About these data: all values are estimated by a machine-learned model of the named method and are neither calculated nor measured. Some random noise has been added.

When the Mn interstitial at an interface site in the Ni3Ge/Si(001) stack (remark: an idealized interface) is treated with ML-r2SCAN, the interface segregation energy (lowest-energy interface site minus semiconductor bulk site) is -2.0 eV.
The ML-r2SCAN data give the work of separation after relaxation for a layer of Nb(110) on a substrate of B-ended CuAl2-type Ta2B(001) with Cl at a coverage of 0.89 ML sandwiched between them (remark: not checked against measurements) as about 0.37 J/m2.
ML-HSE06 binding energy (neutral pair relative to its separate neutral parts, positive if bound) for the H-on-O substitution with the Mo_i defect as its nearest neighbour in LaAlO3 (R-3c): about 4.02 eV.
Within the ML-HSE06 approximation, the total complex binding energy (summed formation energies of the neutral constituents minus that of the neutral cluster) for a vacant site bordered by two Bi in substitutional positions in Ge takes the value 3.37 eV.
What does ML-r2SCAN+rVV10 give for the work of separation (relaxed, with the impurity staying on whichever surface gives the lower energy) of a layer of TiN(001) on a substrate of RuSi(110) (caesium chloride structure) with 8.4e14 atoms/cm² of C sandwiched between them (remark: this method has passed no lab check, and failed one on pairs that react)? 2.4 J/m2.
The predicted separation energy per unit area (after relaxation, impurity kept on the side that minimizes the energy) for W(110) deposited over O at 9.3 atoms per nm² on WSi2(101) (molybdenum disilicide structure) (remark: not checked against measurements), using ML-r2SCAN, is about 1.4 J/m2.
For an extra C atom between lattice sites at the Si(111) face beneath a layer of Er (remark: an idealized interface), we find the ML-r2SCAN interface segregation energy (lowest-energy interface site minus semiconductor bulk site) to be -3.5 eV.
Next is a defect pair in SiGe with Zr occupying one Si site next to one C atom in place of a host Si atom, where ML-HSE06 puts the binding energy (separated minus paired, all defects neutral) at about 0.55 eV.
